Estimated by a model fitted to DFT

Within ML-HSE06, a B_In substitution paired with magnesium in place of one zinc atom in crystalline InGaZnO4, with Ga and Zn ordered in rows is found to have a neutral-state association energy of 0.12 eV.
C on O's site next to La on Zr's site in ZrSiO4 [I41/amd] was studied in ML-predicted HSE06 (remark: shallow levels aren't counted), where its E(+5/+3) − E_VBM equals 1.99 eV.
Ge_int [-2] in LiTaO3 [R3c] (rhombohedral) was studied in ML-r2SCAN, where its diffusion barrier equals 0.99 eV.
A complex of silver on the aluminum site and titanium in place of one aluminum atom in α-Al2O3 was studied in ML-HSE06 (remark: shallow levels aren't counted), where its transition level above valence band (+1/0) equals 0.88 eV.
Tungsten migration by the interstitial mechanism in InP [F-43m] (zinc-blende, charge +1) was studied in ML-predicted HSE06, where its rate-limiting migration barrier equals 1.07 eV.
Within surrogate HSE06, a nearest-neighbor pair of a tellurium atom occupying an oxygen site and aluminum on the tin site in α-SnO [P4/nmm] is found to have a complex binding energy for total charge 0 of 0.41 eV.
The interstitial Pd atom [+1] in ZnSe [F-43m] (zinc-blende) was studied in surrogate HSE06, where its diffusion barrier equals 0.22 eV.
Within ML-predicted r2SCAN, the Fe interstitial, q = +2 in ZrO2 (monoclinic) is found to have a hopping barrier for long-range diffusion of 3.18 eV.
Within ML-predicted HSE06, substitutional I on the O site next to interstitial K in bixbyite In2O3 [Ia-3] is found to have a fixed-charge binding energy for I_O(+3) + K_i(+1) → I_O–K_i(+4) of -0.85 eV.
Cl on the O site paired with a O vacancy carrying total charge +1 in wurtzite BeO was studied in ML-estimated r2SCAN, where its migration barrier equals 5.11 eV.
Re substituting for Al adjacent to the P-on-Al substitution in wurtzite AlN [P63mc] was studied in estimated HSE06 (remark: shallow levels aren't counted), where its charge transition level (+4/+3) below the conduction band minimum equals 4.46 eV.
Within ML-HSE06, the C_O-Sr_Mg pair in rock-salt MgO (remark: shallow levels aren't counted) is found to have a position of the 0/-1 level above the VBM of 3.59 eV.
A complex of Te at a site normally held by O and Zr at a site normally held by Si at nearest-neighbour separation in α-quartz SiO2 was studied in estimated HSE06, where its binding energy of the complex formed via Te_O(+2) + Zr_Si(0) → Te_O–Zr_Si(+2) equals 1.97 eV.
Interstitial iron next to an extra, interstitial lithium atom in diamond cubic Si [Fd-3m] was studied in estimated HSE06 (remark: shallow levels aren't counted), where its ε(+2/+1) − E_V equals 0.31 eV.
Mobile interstitial Ta carrying total charge +1 in CaF2 [Fm-3m] (fluorite-type) was studied in estimated r2SCAN, where its hopping barrier for long-range diffusion equals 1.68 eV.
As on Mo's site next to interstitial Cl in molybdenite (MoS2) [P63/mmc] was studied in surrogate HSE06, where its pair binding energy for a Fermi level at the conduction band's bottom equals 0.39 eV.
P on O's site next to Ta on Hf's site in polar orthorhombic HfO2 was studied in ML-HSE06, where its binding energy (positive if they attract) (P_O(-1) + Ta_Hf(-4) → P_O–Ta_Hf(-5)) equals 0.06 eV.
Boron at a tin site next to boron at a tin site in rutile SnO2 was studied in ML-HSE06 (remark: shallow levels aren't counted), where its thermodynamic charge transition level (0/-1) from the valence band equals 1.58 eV.
Within ML-HSE06, Mg on Ga's site next to interstitial Ga in β-Ga2O3 is found to have a binding energy, neutral complex from neutral partners of 4.17 eV.
Within estimated HSE06, S substituting for N directly beside Hf on the Ga sublattice in wurtzite GaN is found to have a binding energy of the +2 complex of -0.75 eV.
Within ML-HSE06, the nearest-neighbour pair of In substituting for B and Ga substituting for B in bulk hexagonal BN is found to have an association energy for Ga_B(0) + In_B(-1) → Ga_B–In_B(-1) of 0.28 eV.
Within ML-predicted r2SCAN, the +3 state of the interstitial Cr atom in 4H-SiC is found to have a rate-limiting migration barrier of 3.12 eV.
C migration by the interstitial mechanism in Y3Al5O12 [Ia-3d] (garnet, charge +4) was studied in estimated r2SCAN, where its migration barrier equals 1.42 eV.
Sb at a Ga site paired with a Si atom occupying a Ga site in zinc-blende GaAs was studied in surrogate HSE06, where its binding energy of the +2 complex equals -0.37 eV.